According to ML-DFT-r2SCAN, the (221) surface of PdAu6Zn5 (Cmmm) has an adsorption energy of H2O by r2SCAN of -0.43 eV.

At the ML model of the study of adsorption in HSE06+D4 (starting from r2SCAN's structures) level, the (023) orthorhombic YBiO2Se surface (Cmcm) shows an adsorption energy of OH by HSE06+D4 of 0.59 eV.

According to ML-RPBE, the (11-21) hexagonal AcPtGe surface (P-62m) has an adsorption energy of H by RPBE of -0.33 eV.

At the ML-RPBE level, the (0001) rhombohedral Ti3Pt4InAg4 surface (R3m) shows an adsorption energy of OH by RPBE of 0.47 eV.

At the ML model of the study of adsorption in HSE06 (starting from r2SCAN's structures) level, the (01-12) surface of Sc2O3 (R-3c) shows an adsorption energy of S by HSE06 of 0.65 eV.

At the ML model of the study of adsorption in HSE06+D4 (starting from r2SCAN's structures) level, the (001) monoclinic Ni12Pt7Te4 surface (C2/m) shows an adsorption energy of H by HSE06+D4 of -0.15 eV.

At the ML-DFT-r2SCAN level, the (100) monoclinic Sn3CaAg2 surface (C2/m) shows an adsorption energy of NH3 by r2SCAN of -0.81 eV.

At the ML model of the study of adsorption in HSE06+D4 (starting from r2SCAN's structures) level, the (110) surface of MnTaN2 (Cmcm) shows an adsorption energy of H by HSE06+D4 of -1.03 eV.

At the ML-RPBE level, the (010) orthorhombic LaSn surface (Cmcm) shows an adsorption energy of N by RPBE of -0.65 eV.

According to ML-DFT-r2SCAN, the (111) cubic Na2TcPb surface (F-43m) has an adsorption energy of O by r2SCAN of -1.05 eV.

According to ML-RPBE, the (111) cubic TaRu2 surface (Fd-3m) has an adsorption energy of CO by RPBE of -2.01 eV.

At the ML model of the study of adsorption in HSE06 (starting from r2SCAN's structures) level, the (10-10) surface of UCu5Sn (P63/mmc) shows an adsorption energy of CH3 by HSE06 of 0.40 eV.

According to an ML model of the study of adsorption in HSE06 (starting from r2SCAN's structures), the (001) monoclinic PdNbO4 surface (P2_1/c) has an adsorption energy of H by HSE06 of -1.57 eV.

According to ML-DFT-r2SCAN, the (001) surface of Ba3Ir4Zn2 (C2/m) has an adsorption energy of CO by r2SCAN of -1.71 eV.

According to ML-RPBE, the (104) tetragonal Pd3NiZn4 surface (P4/mmm) has an adsorption energy of Cl by RPBE of -0.77 eV.

At the ML-RPBE level, the (001) tetragonal Cs2MnCl4 surface (I4/mmm) shows an adsorption energy of O by RPBE of 2.60 eV.

According to an ML model of the study of adsorption in HSE06 (starting from r2SCAN's structures), the (100) surface of AgTi4S8 (F-43m) has an adsorption energy of H by HSE06 of 0.09 eV.

At the ML-DFT-r2SCAN level, the (010) orthorhombic Hf2TiCu4Si4 surface (Immm) shows an adsorption energy of CO by r2SCAN of -1.59 eV.

At the ML-DFT-r2SCAN level, the (10-10) surface of Cu3Si (P63/mmc) shows an adsorption energy of F by r2SCAN of -0.75 eV.

According to an ML model of the study of adsorption in HSE06+D4 (starting from r2SCAN+rVV10's structures), the (001) tetragonal ErVSi surface (P4/nmm) has an adsorption energy of H by HSE06+D4 of -0.57 eV.

According to an ML model of the study of adsorption in HSE06+D4 (starting from r2SCAN's structures), the (010) surface of PuSn3Pd2Se3S6 (Pccn) has an adsorption energy of H by HSE06+D4 of -0.16 eV.

At the ML-DFT-r2SCAN level, the (001) surface of Ti3Au4Al (I4/mmm) shows an adsorption energy of H by r2SCAN of -0.12 eV.

According to ML-DFT-r2SCAN, the (310) surface of CuBe5Se8 (F-43m) has an adsorption energy of H by r2SCAN of -0.31 eV.

According to an ML model of the study of adsorption in HSE06 (starting from r2SCAN's structures), the (11-20) rhombohedral InCu10Ni2AgAu11 surface (R-3) has an adsorption energy of H by HSE06 of -0.32 eV.

According to ML-RPBE, the (10-11) hexagonal TiRu3O6 surface (P6/mmm) has an adsorption energy of N by RPBE of 0.22 eV.

According to ML-RPBE, the (111) surface of Zn3Pd20Si6 (Fm-3m) has an adsorption energy of H by RPBE of -0.12 eV.

At the ML-RPBE level, the (01-15) rhombohedral NbPdBe7 surface (R-3m) shows an adsorption energy of H by RPBE of -0.78 eV.

At the ML model of the study of adsorption in HSE06+D4 (starting from r2SCAN's structures) level, the (102) surface of AuLiSe (Cmcm) shows an adsorption energy of CO by HSE06+D4 of -0.49 eV.

According to ML-DFT-r2SCAN, the (001) monoclinic CoGa3O6 surface (P2_1/m) has an adsorption energy of CH3 by r2SCAN of 0.73 eV.

At the ML-DFT-r2SCAN level, the (01-15) rhombohedral Hf4C2S surface (R-3m) shows an adsorption energy of S by r2SCAN of -3.88 eV.

According to ML-RPBE, the (001) tetragonal HfTcSb surface (I4/mmm) has an adsorption energy of CO by RPBE of -0.51 eV.

At the ML-RPBE level, the (201) monoclinic Sc4AsTe4 surface (C2/m) shows an adsorption energy of H by RPBE of 0.55 eV.